Properties predicted by machine learning for materials that may not exist:

ML-r²SCAN+rVV10 predicts that monolayer GeSe on Pt(111) has a rigid work of separation of 2.17 J/m^2.
ML-r²SCAN+rVV10 gives monolayer PtSe2 on Tl(0001) a rigid work of separation of 0.59 J/m^2.
ML-r²SCAN+rVV10 gives the ML phosphorene/Cu(110) interface a rigid work of separation of 1.67 J/m^2.
ML-r²SCAN+rVV10 predicts that the ML GaTe/Sb(01-12) interface has a rigid work of separation of 0.29 J/m^2.
ML-r²SCAN+rVV10 gives the ML MoSe$_2$/MoSi$_2$(110) interface a rigid work of separation of 0.78 J/m^2.
ML-r²SCAN+rVV10 predicts that the ML ZrS$_2$/RuAl(110) interface has a rigid work of separation of 1.99 J/m^2.
ML-r²SCAN+rVV10 gives monolayer WSSe (S side down) on Rh(110) a rigid work of separation of 1.63 J/m^2.
ML-r²SCAN+rVV10 predicts that the ML GaSe/TaS$_2$ interface has a rigid work of separation of 0.26 J/m^2.
ML-r²SCAN+rVV10 predicts that the ML SnS/TiTe$_2$ interface has a rigid work of separation of 0.33 J/m^2.
ML-r²SCAN+rVV10 predicts that monolayer HfSe2 on VTe2 has a rigid work of separation of 0.27 J/m^2.
ML-r²SCAN+rVV10 predicts that the ML α-In$_2$Se$_3$ (tetrahedral In down)/Ni(100) interface has a rigid work of separation of 3.63 J/m^2.
ML-r²SCAN+rVV10 gives the ML ZrS$_3$/Au(111) interface a rigid work of separation of 0.53 J/m^2.
ML-r²SCAN+rVV10 predicts that monolayer ZrS2 on TiS2 has a rigid work of separation of 0.25 J/m^2.
ML-r²SCAN+rVV10 predicts that the ML WSSe (Se side down)/Au(110) interface has a rigid work of separation of 0.73 J/m^2.
ML-r²SCAN+rVV10 predicts that the ML PtSe$_2$/TiN(110) interface has a rigid work of separation of 1.72 J/m^2.
ML-r²SCAN+rVV10 gives the ML InSe/Hf(0001) interface a rigid work of separation of 4.65 J/m^2.
ML-r²SCAN+rVV10 gives monolayer WSSe (S side down) on IrTe2 a rigid work of separation of 0.31 J/m^2.
ML-r²SCAN+rVV10 gives monolayer BiOBr on Al(111) a rigid work of separation of 0.29 J/m^2.
ML-r²SCAN+rVV10 predicts that the ML antimonene/NiSi$_2$(111) interface has a rigid work of separation of 0.79 J/m^2.
ML-r²SCAN+rVV10 gives the ML SnS/RhTe$_2$ interface a rigid work of separation of 0.40 J/m^2.
ML-r²SCAN+rVV10 gives the ML WS$_2$/Nb(110) interface a rigid work of separation of 1.78 J/m^2.
ML-r²SCAN+rVV10 gives the ML phosphorene/TiSe$_2$ interface a rigid work of separation of 0.29 J/m^2.
ML-r²SCAN+rVV10 predicts that monolayer Bi2Se3 on VS2 has a rigid work of separation of 0.27 J/m^2.
ML-r²SCAN+rVV10 predicts that monolayer BiOBr on Sn(100) has a rigid work of separation of 0.28 J/m^2.